ZnSiAs2 (I-42d), interstitial H
functional: ML-r²SCAN, against HSE06's band edges
deepest defect level measured from the nearest band edge: 0.76 eV

Hf5ZrNb6N13 (I4/mmm)
functional: ML-PBEsol
Young's modulus: 409 GPa